Surrogate-model predictions

Formula; Space group; System; Theory; Remark; Result
cubic Y2O3; -; nearest-neighbour configuration of a single Ge atom replacing Y and the Mg_Y substitutional defect; ML-HSE06; -; pair binding energy (Ge_Y(-3) + Mg_Y(-1) → Ge_Y–Mg_Y(-4)) -0.52 eV
bixbyite In2O3; Ia-3; nearest-neighbor pair of a tungsten atom occupying an indium site and selenium in place of one oxygen atom; surrogate HSE06; -; pair binding energy for a Fermi level at mid-gap 0.07 eV
HfO2; Pca21; Zr_Hf-F_i pair; estimated HSE06; -; binding energy evaluated at the conduction band's bottom -0.35 eV
Si-I; -; Pd_Si-N_i complex; ML-HSE06; -; pair binding energy at total charge 0 1.4 eV
rock-salt MgO; -; nearest-neighbor pair of Zn on the Mg site and a Be_Mg substitution; estimated HSE06; shallow levels aren't counted; -1/-2 thermodynamic level (from VBM) 6.32 eV
α-Ge; -; Co in place of one Ge atom next to Sb at a Ge site; ML-HSE06; -; binding energy when E_F lies at the conduction band's bottom 0.53 eV
wurtzite AlN; P63mc; Si-on-Al substitution directly beside the Te-on-N substitution; estimated HSE06; shallow levels aren't counted; E_C − ε(+2/+1) 1.35 eV
zinc-blende AlAs; F-43m; complex of a single Hf atom replacing Al and substitutional Ca on the Al site at nearest-neighbour separation; estimated HSE06; shallow levels aren't counted; transition level for +1/0 relative to the VBM 0.01 eV
α-quartz SiO2; -; complex of a P_Si substitution and an extra, interstitial N atom; estimated HSE06; shallow levels aren't counted; transition level below conduction band (+1/0) 5.69 eV
wurtzite ZnO; -; Nb on Zn's site next to interstitial Cl; ML-HSE06; -; charge-neutral pair binding energy -0.2 eV
InGaZnO4; P2/m; Ba on Zn's site next to W on In's site, an ordered alloy; ML-predicted HSE06; -; neutral complex dissociation energy 0.11 eV
GeO2; P42/mnm; interstitial Br in the -1 charge state, rutile; estimated HSE06; -; migration enthalpy 0.36 eV
litharge-type SnO; -; Si-on-Sn substitution adjacent to substitutional Sc on the Sn site; surrogate HSE06; -; binding energy when E_F lies at mid-gap 0.13 eV
HfZrO4; Pc; Cu_int^+1, ordered ferroelectric; ML-predicted HSE06; -; diffusion barrier 1.15 eV
4H-SiC; -; nearest-neighbour configuration of the O_Si substitutional defect and Be on the Si sublattice; estimated HSE06; shallow levels aren't counted; transition level above valence band (-1/-2) 2.25 eV
GaSb; F-43m; Si(Ga) diffusing via V(Ga) in charge state -1, zinc-blende; surrogate HSE06; -; rate-limiting migration barrier 1.83 eV
rutile SnO2; -; N-on-O substitution adjacent to substitutional C on the Sn site; surrogate HSE06; -; complex binding energy with E_F at the valence band's top 2.65 eV
bulk 2H-WSe2; -; Si substituting for W next to an O_i interstitial; ML-predicted HSE06; -; binding energy in the neutral charge state 0.67 eV
GaAs; -; vacancy-assisted Cu on Ga sites (with V_Ga) carrying total charge -5, zinc-blende; ML-r2SCAN; -; migration energy 1.93 eV
monoclinic Ga2O3; -; Na-on-Ga substitution directly beside the Na_i defect; estimated HSE06; shallow levels aren't counted; +2/+1 charge-state transition energy above the VBM 0.31 eV
monoclinic ZrO2; P21/c; complex of the La_Zr substitutional defect and Si at a site normally held by O at nearest-neighbour separation; ML-predicted HSE06; -; binding energy in the neutral charge state 3.03 eV
InGaAs2; P-4m2; Se interstitial, q = 0, ordered zinc-blende; ML-HSE06; -; migration energy 0.64 eV
wurtzite GaN; P63mc; calcium substituting for gallium beside carbon in place of one nitrogen atom; surrogate HSE06; -; Fermi-level-dependent binding energy at the valence band's top 3.26 eV
h-BN; P63/mmc; complex of a N vacancy and interstitial Cu; ML-HSE06; shallow levels aren't counted; 0/-1 ionization level above the VBM 4.88 eV